Calculated results with some random noise added

* 2H-AlN, vacant N site adjacent to substitutional Li on the Al site: approximate HSE06 location of ε(-1/-2) above the valence band edge 6.09 eV
* 4H-SiC, complex of an O_C substitution and a C vacancy: approximate HSE06 transition level above valence band (+4/+2) 0.63 eV
* rhombohedral LaAlO3, complex of a vacant aluminum site and a vacancy on the oxygen site: approximate HSE06 ε(-2/-3) referenced to the valence band edge 4.53 eV
* alpha-Al2O3 (R-3c), complex of a Ga atom occupying an Al site and Ga at an Al site: approximate HSE06 +1/0 ionization level above the VBM 0.04 eV